# A fitted model's guesses for known or invented materials (not first-principles results)

When interstitial H in Cd2TiOF6 (space group Cc) (in the growth that favours it most) is calculated with ML-r2SCAN with HSE06 band edges (remark: further charges may be stable), the formation energy ΔEf with the Fermi level at the center of the bandgap is -0.3 eV. We ran ML-r2SCAN with HSE06 band edges on O-site Ce in ordered Ge0.25Si0.75O2 (space group P3221) (under the most favorable growth conditions for the defect) (remark: further charges may be stable) and found that its formation energy ΔEf with the Fermi level at the center of the bandgap is 4.6 eV. When Fe-site Mn in FeSi15H14 (space group P1) is calculated with an ML model of the study of a defect (r2SCAN, against HSE06's band edges) (remark: further charges may be stable), the defect formation energy E_f (EF at midgap, most favorable chemical potentials) is -0.1 eV. When Ga-site Si in AgGaO2 (space group R-3m) is calculated with an ML model of the study of a defect (r2SCAN, against HSE06's band edges) (remark: further charges may be stable), the defect formation energy E_f (EF at midgap, most favorable chemical potentials) is 1.0 eV.